Zr2Si on BP(110); ML-r2SCAN with HSE06 band edges (remark: this method failed a lab check); hole barrier: 0.7 eV
Ti3Pt on AlGaN2(10-10); ML-r2SCAN with HSE06 band edges (remark: this method failed a lab check); hole barrier: 2.7 eV
ZnO(10$\bar{1}$0)/Ni$_2$P interface; ML-r2SCAN with HSE06 band edges (remark: this method failed a lab check); hole barrier: 2.4 eV
ZnSe(001)/TiB$_2$ interface; ML-r2SCAN with HSE06 band edges (remark: this method failed a lab check); hole barrier: 1.3 eV
6H-SiC(0001)/ZrGa interface; ML-r2SCAN with HSE06 band edges (remark: this method failed a lab check); hole barrier: 2.1 eV
CaGe on AlGaN2(0001); ML-r2SCAN with HSE06 band edges (remark: this method failed a lab check); hole barrier: 3.3 eV
GaAs(110)/ZrPt$_3$ interface; ML-r2SCAN with HSE06 band edges (remark: this method failed a lab check); hole barrier: 0.7 eV
Ge(111)/LaRu$_2$ interface; ML-r2SCAN with HSE06 band edges (remark: this method failed a lab check); hole barrier: 0.1 eV
CdZnTe$_2$(001)/YPb$_3$ interface; ML-r2SCAN with HSE06 band edges (remark: this method failed a lab check); hole barrier: 1.2 eV
Ga$_2$AsSb(110)/TaGe$_2$ interface; ML-r2SCAN with HSE06 band edges (remark: this method failed a lab check); hole barrier: 0.3 eV
HfMo2 on Ge(110); ML-r2SCAN with HSE06 band edges (remark: this method failed a lab check); hole barrier: 0.2 eV
Sc3RuC4 on diamond(001); ML-r2SCAN with HSE06 band edges (remark: this method failed a lab check); hole barrier: 1.2 eV
CdZnTe$_2$(001)/WC interface; ML-r2SCAN with HSE06 band edges (remark: this method failed a lab check); hole barrier: 0.7 eV
β-Ga$_2$O$_3$(001)/Ni interface; ML-r2SCAN with HSE06 band edges (remark: this method failed a lab check); hole barrier: 3.2 eV
AlGaSb$_2$(110)/PdTe interface; ML-r2SCAN with HSE06 band edges (remark: this method failed a lab check); hole barrier: 0.2 eV
Sc on 6H-SiC(0001); ML-r2SCAN with HSE06 band edges (remark: this method failed a lab check); hole barrier: 1.9 eV
MgIn on AlSb(001); ML-r2SCAN with HSE06 band edges (remark: this method failed a lab check); hole barrier: 0.7 eV
Si(110)/PdGa$_5$ interface; ML-r2SCAN with HSE06 band edges (remark: this method failed a lab check); hole barrier: 0.4 eV
AlGaAs$_2$(110)/ZrNi$_2$Si$_2$ interface; ML-r2SCAN with HSE06 band edges (remark: this method failed a lab check); hole barrier: 0.9 eV
O-terminated diamond(001)/TaGe$_2$ interface; ML-r2SCAN with HSE06 band edges (remark: this method failed a lab check); hole barrier: 2.2 eV
VNi3 on Cd2SeTe(001); ML-r2SCAN with HSE06 band edges (remark: this method failed a lab check); hole barrier: 1.0 eV
AlGaN$_2$(0001)/Ta$_5$As$_4$ interface; ML-r2SCAN with HSE06 band edges (remark: this method failed a lab check); hole barrier: 2.8 eV
Zr2Ag on AlGaN2(000-1); ML-r2SCAN with HSE06 band edges (remark: this method failed a lab check); hole barrier: 3.0 eV
GaN(10$\bar{1}$0)/YSb interface; ML-r2SCAN with HSE06 band edges (remark: this method failed a lab check); hole barrier: 2.3 eV